Crystal	Theory	Unrelaxed separation energy per unit area [J/m^2]
monolayer GaTe on Hf(0001)	ML-r2SCAN+rVV10	1.83
ML α-In2Se3 (tetrahedral In down) in contact with Sc(10-10)	ML-r2SCAN+rVV10	6.47
ML phosphorene in contact with Td-MoTe2	ML-r2SCAN+rVV10	0.30
ML ZrSe2 in contact with Cu3Au(111)	ML-r2SCAN+rVV10	0.89
monolayer SnS on Ni(100)	ML-r2SCAN+rVV10	2.76
monolayer PdSe2 on NiSi2(111)	ML-r2SCAN+rVV10	1.84
ML MoSSe (S side down) in contact with Cu3Au(111)	ML-r2SCAN+rVV10	0.85
ML phosphorene in contact with 1T-TaSe2	ML-r2SCAN+rVV10	0.30
monolayer BiOI on 1T-TaSe2	ML-r2SCAN+rVV10	0.24
ML PdSe2 in contact with Cu3Au(111)	ML-r2SCAN+rVV10	1.46
ML WSSe (S side down) in contact with Hf(0001)	ML-r2SCAN+rVV10	2.71
ML GaTe in contact with Nb2CS2	ML-r2SCAN+rVV10	0.27
ML PbI2 in contact with Sn(101)	ML-r2SCAN+rVV10	0.22
monolayer SnS2 on ZrN(100)	ML-r2SCAN+rVV10	2.96
ML PdSe2 in contact with Ti3C2Cl2	ML-r2SCAN+rVV10	0.21
ML MoSe2 in contact with ZrSiS	ML-r2SCAN+rVV10	0.30
ML h-BN in contact with Sb(01-12)	ML-r2SCAN+rVV10	0.29
ML antimonene in contact with Pt(110)	ML-r2SCAN+rVV10	3.27
monolayer InSe on PdBi2	ML-r2SCAN+rVV10	0.33
ML PdS2 in contact with ZrSiTe	ML-r2SCAN+rVV10	0.27
ML SnSe in contact with Zn(0001)	ML-r2SCAN+rVV10	0.59
ML SnSe2 in contact with Pt(110)	ML-r2SCAN+rVV10	2.59
monolayer antimonene on HfSiS	ML-r2SCAN+rVV10	0.28
ML α-In2Se3 (octahedral In down) in contact with TiC(100)	ML-r2SCAN+rVV10	0.57